# A fitted model's guesses for materials that may not exist

Rb2LiNbS4 [Fddd] by ML-r2SCAN+rVV10 → electron band mass 1.80 mₑ
AcSc(AsO4)2 [I-4m2] by ML-DFT (r2SCAN) → electron band mass 0.55 mₑ
Ca2HfS4 [Pbam] by ML-DFT (r2SCAN) → electron band mass 0.67 mₑ
AgVO2(OH)2 [C2/c] by ML-r2SCAN+rVV10 → electron band mass 5.1 mₑ